Surrogate-model predictions

At the surrogate r2SCAN+rVV10 level, hexagonal Os(0001) on orthorhombic CuSbS2(001) (remark: this method failed a lab check: work of separation) shows an ideal work of separation of 2.2 J m-2.
According to surrogate r2SCAN+rVV10, cubic ZrW2(111) on hexagonal CoSn(0001) has an ideal work of separation of 5.1 J m-2.
According to surrogate r2SCAN+rVV10, tetragonal Pa(110) on orthorhombic Sr2Nb2O7(010) (remark: this method failed a lab check: work of separation) has an ideal work of separation of 2.4 J m-2.
At the surrogate r2SCAN+rVV10 level, tetragonal TiAl(101) on HfO2(001) [Pbca] (remark: this method failed a lab check: work of separation) shows an ideal work of separation of 2.2 J m-2.
According to surrogate r2SCAN+rVV10, tetragonal Sr2Nb5O9(001) on cubic ScPd3(111) has an ideal work of separation of 1.7 J m-2.
At the surrogate r2SCAN+rVV10 level, hexagonal SrCuAs(10-10) on cubic GaSb(100) shows an ideal work of separation of 1.2 J m-2.
According to surrogate r2SCAN+rVV10, tetragonal La2Pd2O5(100) on hexagonal ZnO(0001)A has an ideal work of separation of 1.6 J m-2.
According to surrogate r2SCAN+rVV10, cubic Co2FeAl(110) on tetragonal SrMoO4(001) (remark: this method failed a lab check: work of separation) has an ideal work of separation of 1 J m-2.